Surrogate-model predictions

[ML-predicted r2SCAN+rVV10] Os(0001)/WO3(−101) (monoclinic tungsten trioxide type) interface (remark: this method failed a lab check: a work of adhesion's change between two substrates): work of separation = 0.92 J/m²
[ML-predicted r2SCAN+rVV10] Fm-3m Ni(110) on Pnma PrScO3(100) (remark: this method failed a lab check: work of separation): work of separation = 1.92 J/m²
[ML-predicted r2SCAN+rVV10] I-4 Ni3P(110)/Fd-3m LiGa(111) interface: work of separation = 1.85 J/m²
[ML-predicted r2SCAN+rVV10] Pm-3n Mo3Ga(110) on P6/mmm AlB2(10-11): work of separation = 4.3 J/m²